Na(110) on YTaO4(010) (M′-fergusonite structure); ML-r²SCAN+rVV10 (remark: this method failed a lab check); interfacial cleavage energy 0.49 J m-2
Al3Sc(111) on NiSi(111) (MnP structure); ML-r²SCAN+rVV10 (remark: this method failed a lab check); interfacial cleavage energy 2.74 J m-2
Rh(111) bonded to TiSi(001); ML-r²SCAN+rVV10 (remark: this method failed a lab check); interfacial cleavage energy 4.78 J m-2
Sb(0001) bonded to MoB$_{2}$(10−14); ML-r²SCAN+rVV10 (remark: this method failed a lab check); interfacial cleavage energy 1.20 J m-2
Bi(0001) bonded to Nb$_{2}$C(01−11); ML-r²SCAN+rVV10 (remark: this method failed a lab check); interfacial cleavage energy 1.47 J m-2
Ta(110) bonded to TaSi$_{2}$(11−21); ML-r²SCAN+rVV10 (remark: this method failed a lab check); interfacial cleavage energy 4.53 J m-2
Ti(0001) bonded to MgF$_{2}$(100); ML-r²SCAN+rVV10 (remark: this method failed a lab check); interfacial cleavage energy 1.05 J m-2
Co(0001) bonded to MoN(0001); ML-r²SCAN+rVV10 (remark: this method failed a lab check); interfacial cleavage energy 3.54 J m-2
Pt(111) bonded to B-terminated ScB$_{2}$(0001); ML-r²SCAN+rVV10 (remark: this method failed a lab check); interfacial cleavage energy 4.78 J m-2
NiAl(110) bonded to β-gallia-type Al$_{2}$O$_{3}$(100); ML-r²SCAN+rVV10 (remark: this method failed a lab check); interfacial cleavage energy 0.45 J m-2
CuAu(101) on PtCoO2(01−12) (delafossite structure); ML-r²SCAN+rVV10 (remark: this method failed a lab check); interfacial cleavage energy 1.87 J m-2
Cu$_{3}$Au(111) bonded to Hf-terminated SrHfO$_{3}$(010); ML-r²SCAN+rVV10 (remark: this method failed a lab check); interfacial cleavage energy 1.14 J m-2
CuPd(110) bonded to baddeleyite-type HfO$_{2}$(111); ML-r²SCAN+rVV10 (remark: this method failed a lab check); interfacial cleavage energy 1.26 J m-2
Sn(100) bonded to Nb$_{2}$C(01−11); ML-r²SCAN+rVV10 (remark: this method failed a lab check); interfacial cleavage energy 2.36 J m-2
NiAl(110) bonded to corundum-type Al$_{2}$O$_{3}$(01−12); ML-r²SCAN+rVV10 (remark: this method failed a lab check); interfacial cleavage energy 1.21 J m-2
Ni(111) on Ti5Si3(10−10) (Mn5Si3 structure); ML-r²SCAN+rVV10 (remark: this method failed a lab check); interfacial cleavage energy 4.54 J m-2
Re(0001) bonded to PtCoO$_{2}$(11−20); ML-r²SCAN+rVV10 (remark: this method failed a lab check); interfacial cleavage energy 3.30 J m-2
Cr(110) bonded to Zr-terminated ZrB$_{2}$(0001); ML-r²SCAN+rVV10 (remark: this method failed a lab check); interfacial cleavage energy 4.30 J m-2
Ir(001) bonded to Mo$_{2}$C(101); ML-r²SCAN+rVV10 (remark: this method failed a lab check); interfacial cleavage energy 5.03 J m-2
Re(0001) bonded to MoO$_{3}$(100); ML-r²SCAN+rVV10 (remark: this method failed a lab check); interfacial cleavage energy 1.50 J m-2
Ba(110) bonded to CeO$_{2}$(111); ML-r²SCAN+rVV10 (remark: this method failed a lab check); interfacial cleavage energy 1.63 J m-2
Pt(001) bonded to Ti-terminated TiB$_{2}$(0001); ML-r²SCAN+rVV10 (remark: this method failed a lab check); interfacial cleavage energy 6.40 J m-2
Cd(0001) bonded to Y-terminated YB$_{2}$(0001); ML-r²SCAN+rVV10 (remark: this method failed a lab check); interfacial cleavage energy 2.07 J m-2
Zn(0001) bonded to MoO$_{2}$(010); ML-r²SCAN+rVV10 (remark: this method failed a lab check); interfacial cleavage energy 0.62 J m-2
TiAl(101) bonded to Pt$_{2}$Si(101); ML-r²SCAN+rVV10 (remark: this method failed a lab check); interfacial cleavage energy 3.51 J m-2
Ir(111) bonded to CaWO$_{4}$(112); ML-r²SCAN+rVV10 (remark: this method failed a lab check); interfacial cleavage energy 0.77 J m-2
Pd(111) bonded to Li$_{3}$PO$_{4}$(110); ML-r²SCAN+rVV10 (remark: this method failed a lab check); interfacial cleavage energy 0.66 J m-2
Sb(0001) bonded to Pt$_{2}$Si(100); ML-r²SCAN+rVV10 (remark: this method failed a lab check); interfacial cleavage energy 1.32 J m-2
Os(0001) on OsO2(101) (rutile structure); ML-r²SCAN+rVV10 (remark: this method failed a lab check); interfacial cleavage energy 2.99 J m-2
Ba(110) bonded to ZrC(001); ML-r²SCAN+rVV10 (remark: this method failed a lab check); interfacial cleavage energy 1.16 J m-2
Zn(0001) bonded to V-terminated V$_{3}$Si(001); ML-r²SCAN+rVV10 (remark: this method failed a lab check); interfacial cleavage energy 2.87 J m-2
Pb(001) bonded to MgF$_{2}$(110); ML-r²SCAN+rVV10 (remark: this method failed a lab check); interfacial cleavage energy 0.33 J m-2